Machine-learning estimates, not calculations

[estimated HSE06 hybrid DFT] baddeleyite (zirconium dioxide), complex of Ga on the Zr site and S on the O site (remark: shallow levels aren't counted): ε(3+/+) − Ev = 1.94 eV
[surrogate HSE06 hybrid DFT] 4H-silicon carbide, complex of Cu at an interstitial site and O at an interstitial site: association energy for Fermi energy at the valence band edge (energy released on pairing) = 0.48 eV